{"compound": "Al2Cu2Ag5Pd3Pt3", "space_group": "P-3m1", "method": "ML-r2SCAN meta-GGA", "plasma frequency [eV]": 5.75}